A fitted model's guesses for possibly hypothetical materials (not first-principles results):

Cd0.25Zn0.75O/GaN on GaN(0001) by ML-HSE06 with spin–orbit coupling (remark: this method failed a lab check) → hole barrier from Cd0.25Zn0.75O into GaN 0.23 eV
Ga0.4375In0.5625As/Ga0.9375Al0.0625Sb heterojunction on a (110) In0.625Al0.375As substrate by ML-HSE06 with spin–orbit coupling (remark: this method failed a lab check) → hole barrier from In0.5625Ga0.4375As into Al0.0625Ga0.9375Sb -0.78 eV
Si/Al0.625In0.375As heterojunction on a (001) InP substrate by ML-HSE06 with spin–orbit coupling (remark: this method failed a lab check) → hole barrier from Si into In0.375Al0.625As 0.34 eV
In0.25Al0.375Ga0.375As/Ga0.9375Al0.0625Sb heterojunction on a (001) GaSb substrate by ML-HSE06 with spin–orbit coupling (remark: this method failed a lab check) → hole barrier from In0.25Al0.375Ga0.375As into Al0.0625Ga0.9375Sb -0.49 eV
In0.25Ga0.75As0.4375P0.5625/Ga0.3125Al0.6875P heterojunction on a (001) GaAs substrate by ML-HSE06 with spin–orbit coupling (remark: this method failed a lab check) → hole barrier from In0.25Ga0.75As0.4375P0.5625 into Al0.6875Ga0.3125P 0.48 eV
Al0.4375In0.5625As/AlSb0.625As0.375 heterojunction on a (001) In0.875Al0.125P substrate by ML-HSE06 with spin–orbit coupling (remark: this method failed a lab check) → hole barrier from In0.5625Al0.4375As into AlAs0.375Sb0.625 -0.40 eV
GaN/Al0.6875In0.3125N heterojunction on a (0001) ZnO substrate by ML-HSE06 with spin–orbit coupling (remark: this method failed a lab check) → hole barrier from GaN into In0.3125Al0.6875N 0.10 eV
In0.1875Al0.8125Sb/In0.8125Ga0.1875P on GaSb(110) by ML-HSE06 with spin–orbit coupling (remark: this method failed a lab check) → hole barrier from In0.1875Al0.8125Sb into In0.8125Ga0.1875P 0.57 eV
Ge/Hg0.3125Cd0.6875S on InAs0.3125P0.6875(001) by ML-HSE06 with spin–orbit coupling (remark: this method failed a lab check) → hole barrier from Ge into Hg0.3125Cd0.6875S 1.59 eV
GaSb/In0.3125Al0.6875As on In0.375Al0.625As(001) by ML-HSE06 with spin–orbit coupling (remark: this method failed a lab check) → hole barrier from GaSb into In0.3125Al0.6875As 1.30 eV
In0.1875Ga0.8125As0.5625P0.4375/GaAs on Al0.375Ga0.625As(001) by ML-HSE06 with spin–orbit coupling (remark: this method failed a lab check) → hole barrier from In0.1875Ga0.8125As0.5625P0.4375 into GaAs -0.16 eV
Ga0.6875In0.3125As/AlP heterojunction on a (001) InP substrate by ML-HSE06 with spin–orbit coupling (remark: this method failed a lab check) → hole barrier from In0.3125Ga0.6875As into AlP 0.69 eV
AlSb0.5625As0.4375/In0.3125Al0.5625Ga0.125Sb heterojunction on a (110) InP substrate by ML-HSE06 with spin–orbit coupling (remark: this method failed a lab check) → hole barrier from AlAs0.4375Sb0.5625 into In0.3125Al0.5625Ga0.125Sb -0.76 eV
In0.625Al0.375As0.625Sb0.375/Al0.375In0.625As heterojunction on a (001) InP substrate by ML-HSE06 with spin–orbit coupling (remark: this method failed a lab check) → hole barrier from In0.625Al0.375As0.625Sb0.375 into In0.625Al0.375As 0.54 eV
AlP/Al0.75Ga0.25As on GaP(001) by ML-HSE06 with spin–orbit coupling (remark: this method failed a lab check) → hole barrier from AlP into Al0.75Ga0.25As -0.88 eV
Sn0.0625Ge0.9375/Ge0.8125Si0.1875 heterojunction on a (001) InP substrate by ML-HSE06 with spin–orbit coupling (remark: this method failed a lab check) → hole barrier from Ge0.9375Sn0.0625 into Si0.1875Ge0.8125 0.11 eV
In0.5625Ga0.4375P/Ge0.875Sn0.125 on GaAs(110) by ML-HSE06 with spin–orbit coupling (remark: this method failed a lab check) → hole barrier from In0.5625Ga0.4375P into Ge0.875Sn0.125 -1.23 eV
CdSe0.9375S0.0625/In0.5Al0.375Ga0.125As0.875P0.125 heterojunction on a (001) InP substrate by ML-HSE06 with spin–orbit coupling (remark: this method failed a lab check) → hole barrier from CdS0.0625Se0.9375 into In0.5Al0.375Ga0.125As0.875P0.125 -0.54 eV
Cd0.625Zn0.375Se/Ga0.5In0.5As heterojunction on a (001) InP substrate by ML-HSE06 with spin–orbit coupling (remark: this method failed a lab check) → hole barrier from Zn0.375Cd0.625Se into In0.5Ga0.5As -0.80 eV
GaSb/Ga0.9375In0.0625Sb heterojunction on a (001) Zn0.125Cd0.875Se substrate by ML-HSE06 with spin–orbit coupling (remark: this method failed a lab check) → hole barrier from GaSb into In0.0625Ga0.9375Sb -0.04 eV
In0.25Al0.125Ga0.625As/In0.3125Al0.6875P on GaAs(001) by ML-HSE06 with spin–orbit coupling (remark: this method failed a lab check) → hole barrier from In0.25Al0.125Ga0.625As into In0.3125Al0.6875P 0.84 eV
AlAs/Al0.9375Ga0.0625P on GaAs(110) by ML-HSE06 with spin–orbit coupling (remark: this method failed a lab check) → hole barrier from AlAs into Al0.9375Ga0.0625P 0.33 eV
CdSe0.5625S0.4375/In0.5Al0.25Ga0.25As0.3125P0.6875 heterojunction on a (001) InAs substrate by ML-HSE06 with spin–orbit coupling (remark: this method failed a lab check) → hole barrier from CdS0.4375Se0.5625 into In0.5Al0.25Ga0.25As0.3125P0.6875 -0.79 eV
GaAs0.6875Sb0.3125/In0.125Ga0.875As on InP(001) by ML-HSE06 with spin–orbit coupling (remark: this method failed a lab check) → hole barrier from GaAs0.6875Sb0.3125 into In0.125Ga0.875As 0.20 eV
Ge/Mg0.875Hg0.125S heterojunction on a (110) GaAs substrate by ML-HSE06 with spin–orbit coupling (remark: this method failed a lab check) → hole barrier from Ge into Hg0.125Mg0.875S 2.50 eV
Al0.5625In0.4375Sb/Al0.9375In0.0625Sb heterojunction on a (001) InAs substrate by ML-HSE06 with spin–orbit coupling (remark: this method failed a lab check) → hole barrier from In0.4375Al0.5625Sb into In0.0625Al0.9375Sb 0.26 eV
Al0.5Ga0.5N/In0.0625Al0.9375N on GaN(0001) by ML-HSE06 with spin–orbit coupling (remark: this method failed a lab check) → hole barrier from Al0.5Ga0.5N into In0.0625Al0.9375N 0.21 eV
In0.0625Ga0.9375As0.1875P0.8125/In0.0625Ga0.9375P on Al0.5625Ga0.4375P(001) by ML-HSE06 with spin–orbit coupling (remark: this method failed a lab check) → hole barrier from In0.0625Ga0.9375As0.1875P0.8125 into In0.0625Ga0.9375P 0.17 eV
InAs/In0.5Al0.25Ga0.25As0.875Sb0.125 heterojunction on a (001) InP substrate by ML-HSE06 with spin–orbit coupling (remark: this method failed a lab check) → hole barrier from InAs into In0.5Al0.25Ga0.25As0.875Sb0.125 0.10 eV
ZnTe0.8125Se0.1875/Hg0.1875Cd0.125Mg0.6875Se heterojunction on a (001) Zn0.25Cd0.75Se substrate by ML-HSE06 with spin–orbit coupling (remark: this method failed a lab check) → hole barrier from ZnSe0.1875Te0.8125 into Hg0.1875Cd0.125Mg0.6875Se 1.13 eV
Ga0.25Al0.75P/Ga0.3125Al0.6875P heterojunction on a (001) AlP substrate by ML-HSE06 with spin–orbit coupling (remark: this method failed a lab check) → hole barrier from Al0.75Ga0.25P into Al0.6875Ga0.3125P -0.04 eV
In0.4375Al0.5625As0.4375Sb0.5625/In0.125Ga0.875As on GaSb(001) by ML-HSE06 with spin–orbit coupling (remark: this method failed a lab check) → hole barrier from In0.4375Al0.5625As0.4375Sb0.5625 into In0.125Ga0.875As -0.17 eV